Surrogate-model predictions

Compound; Functional; Remark; Work of separation [J/m²]
TiAl(001) on a Rh(110) substrate; ML-r2SCAN+rVV10; -; 5.9
Be(0001) on a VN(100) substrate; ML-r2SCAN+rVV10; -; 1.9
P6222 NbSi2(10-11) on P63mc CdSe(11-20); ML-r2SCAN+rVV10; this method failed a lab check: work of separation; 1.1
Ti3Al(0001) on a Cd(0001) substrate; ML-r2SCAN+rVV10; -; 2.5
CoB(210) on a CuAu3(100) substrate; ML-r2SCAN+rVV10; -; 3.3
Pm-3m YbIn(110) on P3m1 CuScS2(11-20); ML-r2SCAN+rVV10; this method failed a lab check: work of separation; 1.5
AlGaAs2(100) [zincblende (110)] on a BeTe(110) substrate; ML-r2SCAN+rVV10; -; 1.6
Lu(10-10) on a HfSiS(001) substrate; ML-r2SCAN+rVV10; -; 1.9
HfW2(100) on a Cd2GeAs4(001) substrate; ML-r2SCAN+rVV10; this method failed a lab check: work of separation; 3.1
Ir(110) on a K3Bi(0001) substrate; ML-r2SCAN+rVV10; this method failed a lab check: work of separation; 1.5
Pt(100) on a Ta2C(01-11) substrate; ML-r2SCAN+rVV10; -; 5.2
ZrS(001) on an Y2BiO2(101) substrate; ML-r2SCAN+rVV10; -; 1